ML estimates for known or invented materials (not calculations):

| Crystal | Symmetry | Method | Phonon contribution to the Helmholtz free energy (T = 600 K) [meV per atom] |
|---|---|---|---|
| PdB2C2 | P4/mbm, no. 127 | ML-DFT-r2SCAN | 39 |